Properties predicted by machine learning for real and hypothetical materials (not calculations).

With ML-r2SCAN, we obtain for the NiSi/AlSb(001) interface a specific interface energy γ_i of 1.12 J/m². With ML-r2SCAN+rVV10 with HSE06 band edges, we obtain for a D03 LaMg3(111) contact on tetragonal HgCdTe2(001) [zincblende (100)] (remark: this method failed a lab check) a Schottky barrier to the conduction band of -0.35 eV. With ML-r2SCAN+rVV10, we obtain for Rh(111) on NaTaO3(001) (remark: this method failed a lab check) a work of separation of 1.16 J/m². With ML-r2SCAN, we obtain for Ag3 Be1 Ga2 Li3 P2 S12 (R-3m) (temp. 300 K) a κ_L (isotopically pure) of 0.87 W/m·K. With ML-r2SCAN, we obtain for a Ru3Cu/a-HfO2 gate stack (remark: a learned potential made the glass) an unrelaxed work of separation of 1.85 J/m². Calculations on Fr4 Mg3 S6 Sc3 Se6 (P2/m) with ML-r2SCAN+rVV10 yield an estimated band gap of 0.07 eV. Calculations on the ZrRu/InAlAs2(110) interface with ML-r2SCAN with HSE06 band edges (remark: this method failed a lab check) yield a Schottky barrier to the conduction band of 0.40 eV. Calculations on Si2 Zr1(103) (I41/amd) with ML-BEEF-vdW, on RPBE's structures yield a H adsorption energy (BEEF-vdW) of -0.34 eV. Calculations on the (213) surface of MgHg2CdS4 (I-42m) with ML-r2SCAN yield a valence band maximum below the vacuum level of 6.18 eV. With ML-HSE06, we obtain for glassy Te40Ge33S27 (remark: a learned potential made the glass) an estimated E_gap (excl. tail states) of 1.59 eV. With ML-r2SCAN, we obtain for the CoSi2/ZnO(000-1) interface a specific interface energy γ_i of -1.30 J/m². With ML-r2SCAN, we obtain for Sr4Nb14In8Pd11Ru (P-6m2) a formation energy from the elements of -0.35 eV atom⁻¹. With ML-r2SCAN, we obtain for Cr1 N1 Ti1 (P4/nmm) a formation energy from the elements of -1.20 eV atom⁻¹. With ML-r2SCAN with hybrid band edges, we obtain for amorphous Hf0.8Al0.2O1.63N0.18 on GaN (remark: a learned potential made the glass; this method failed a lab check) a ΔE_c (insulator relative to the semiconductor) of 1.73 eV. Calculations on glassy MgO-doped SiO2 (19 mol% MgO) with ML-r2SCAN (remark: a learned potential made the glass) yield a ΔE_f of -2.91 eV atom⁻¹. With ML-r2SCAN, we obtain for Cu4 Sn1 Zn3(112) (P4/mmm) an E_vac − E_F of 4.63 eV.